A fitted model's guesses for possibly hypothetical materials (not calculations)

ML-r²SCAN gives GdLa₂ [Fd-3m] a transport spin polarization of 5 %.
ML-r²SCAN predicts that Sr₄Mg₁₂Al₈Co₉ [P2/m] has a visible transmittance T_vis at a film thickness of 10 nm of 26.7 %.